Predictions of a model fitted to DFT for real and hypothetical materials

- a-GeO2–Al2O3–TiO2 (69.6 mol% GeO2, 24.2 mol% Al2O3, 6.2 mol% TiO2): ML-r2SCAN (remark: a learned potential made the glass) ΔE_form -2.52 eV atom⁻¹